Estimates from a network trained on simulations (not calculations)

[ML-r2SCAN+rVV10] WTe2(001) [Pmn2_1] covered by RuAl2(111) [Fddd] (remark: this method failed a lab check): interfacial work of separation = 0.8 J/m2
[ML-r2SCAN+rVV10] P4/nmm SnO(001) on P4/nmm PrOCl(001) (remark: this method failed a lab check): interfacial work of separation = 0.3 J/m2
[ML-r2SCAN+rVV10] CdSe(11-20) [P6_3mc] covered by Mg2Si(110) [Fm-3m] (remark: this method failed a lab check): interfacial work of separation = 1.1 J/m2
[ML-r2SCAN+rVV10] I-42d CuGaSe2(110) on I41/amd Sn(100) (remark: this method failed a lab check): interfacial work of separation = 0.6 J/m2